The numbers that follow are not calculations or measurements: all are machine-learned estimates of what the specified method would give. Some random noise has been added.

For W at an interstitial site next to vanadium at a site normally held by Ge in Ge (Fd-3m), the binding energy (cost of moving the two defects far apart, all species neutral) expected from ML-HSE06 is about 2.3 eV.
Using ML-r2SCAN+rVV10, we find that the separation energy per unit area (after relaxation, impurity kept on the side that minimizes the energy) for a layer of TiN(001) on a substrate of VB(111) (CrB structure) with H impurities at 1.3e15 cm⁻² sandwiched between them (remark: this method has passed no lab check, and failed one on pairs that react) is 0.6 J/m².
For reference, the ML-HSE06 total neutral-cluster binding energy for a vacancy whose nearest neighbours include two Be and one P in Ge is 2.9 eV.
Evaluating the neutral-pair binding energy (positive when the pair is more stable than its separate neutral parts) for a single Sc atom replacing Ga next to one Au atom in place of a host In atom in InGaAs2 (P-4m2) with ML-HSE06 gives -0.2 eV.
The table lists the ML-HSE06 defect binding energy (pair and separate parts all uncharged, positive means bound) for a pair of adjacent defects in 3C-SiC comprising Te occupying one C site and the B_i defect as about -0.28 eV.
Turning to one Ag atom in place of a host Si atom directly beside As substituting for Ge in SiGe (F-43m), the ML-HSE06 defect binding energy (pair and separate parts all uncharged, positive means bound) amounts to about 1.49 eV.
